ML estimates for known or invented materials (not calculations).

Task: estimate the ML-r2SCAN result for Ba2In3Be (space group Cm).
Answer: incompressibility 32.8 GPa

Q: What does ML-r2SCAN give for Yb$_3$PdIn$_2$ (space group Cmmm)?
A: The intraband plasma frequency is 3.32 eV.

Q: What does ML-GW (G₀W₀@r²SCAN) give for SrLa$_3$VO$_8$ (space group Cmcm)?
A: The predicted VBM–CBM gap is 4.99 eV.

Task: estimate the ML-r2SCAN result for Mg$_2$Zr$_3$Sb$_3$ (space group P6$_3$/mcm).
Answer: electrical resistivity at 300 K 101 uOhm cm